Machine-learning estimates, not calculations

We ran ML-r2SCAN+rVV10 on a WB (112)/LaP (100) junction (remark: this method failed a lab check: work of separation) and found that its separation work is 2.14 J m⁻².